Estimates, from a fitted model

For each compound: ML-estimated fundamental band gap [eV]; ML-estimated fusion temperature [K]; ML-estimated room-temperature thermal conductivity [W/(m K)]; ML-estimated rigidity modulus [GPa]; ML-estimated bulk modulus K [GPa]
Cu2SnMoN6 1.3 1000 6.8 37.5 79
La3GaCuS7 2.5 1600 1.13 30.8 64
EuErAgS3 2.0 1500 1.17 30.5 59
Ca1.8Sr0.2MgSb2 1.1 1400 1.33 24.6 38.6
Sr3N0.92O0.06Sb0.75Bi0.25 1.0 1700 1.42 38.4 51
Ge0.14Pb0.86Se 0.25 1200 0.92 23.8 48.6
K6V2Cd3H6S14 2.3 770 0.81 8.1 19.1
SnSe1.92Te0.08O6 4.4 970 2.84 20.7 31.6
EuS0.95Se0.05 1.7 2200 2.94 36.0 60
K3Cd2F7 6.6 1100 2.15 19.6 47.0
CdSe0.86Te0.14 1.6 1400 2.84 15.7 51
FeCuAsO5 2.4 1300 4.31 43.9 90
MgH6N2F2 7.3 600 4.37 16.5 24.4
NaSiSbS5 2.4 820 1.14 12.7 22.5
AgSnAlS4 2.3 1100 0.82 19.0 37.2
Al2Se0.08S2.92 3.9 1300 2.48 43.9 83
BaCuSb0.7As0.3Se3 1.5 1000 0.57 18.4 34.9
In1.94Zr0.06HgS4 (Fd-3m, no. 227) 1.8 1300 1.69 21.6 74
Sr2YTa0.85Nb0.15O6 4.3 2800 2.59 77 144
H2CuTeP2CO7 2.7 720 2.11 15.6 27.8
LiCa6Ta3Cr2O20 2.7 1700 1.85 50.0 100
Cu0.22Mg1.6Hg0.4Se3 1.2 1200 1.04 20.1 55
BiTeF 0.70 880 1.08 13.3 35.5
CsHg2I0.67Br4.33 2.9 580 0.240 6.2 13.0